Estimates, from a fitted model

Columns: ML-estimated formation enthalpy [eV/atom]; ML-estimated average atomic volume [Å^3]
U2.8Sr0.2Si: -0.26 20.9
Na3.25K0.75NpO5: -2.40 14.13
Th5Ga2Ir2Ru3: -0.74 21.5
Br$_{6}$CsPuRb$_{2}$: -2.03 40.9
AmN$_{2}$ [Fm-3m]: -1.06 12.34
O$_{4}$Pa: -3.06 13.64
OTh [R-3m]: -3.10 16.29
OsU: -0.23 19.25
Co$_{25}$Sr$_{6}$U$_{2}$: 0.02 15.69
Pt$_{24}$Th$_{5}$: -0.73 17.96
Ni$_{3}$Th: -0.40 15.46
GeU$_{3}$: -0.25 21.1
O$_{5}$PuW: -2.78 14.10
TaU: -0.01 20.5
Dy0.8Am0.2ClO: -3.39 17.30
NpCuS2 [P21/c]: -1.34 19.06
At$_{2}$Br: -0.11 40.5
Mg$_{5}$O$_{10}$SiU: -3.19 11.24
ThMnO3: -3.27 13.19
ErPo: -1.29 30.0
CoO$_{9}$Pu$_{3}$Ru: -2.63 12.42
USO₅: -2.40 14.90
Br$_{6}$PoRb$_{2}$: -1.23 35.8
Pr$_{2.97}$Th$_{0.03}$Fe$_{5}$O$_{12}$: -2.54 12.62
Si$_{6}$Th: -0.20 18.80
U$_{0.9}$Ti$_{2.1}$O$_{6}$: -3.42 12.18
Sn$_{3}$U$_{5}$: -0.29 26.3
Cl$_{5}$Np: -1.77 28.1
O$_{6}$Si$_{2}$Th: -3.50 13.16
MnO$_{8}$PaSTm: -2.90 12.94
O$_{4}$U [C2/c]: -2.61 16.24
Pa$_{2}$S$_{6}$Zn [Pbcn]: -1.58 21.7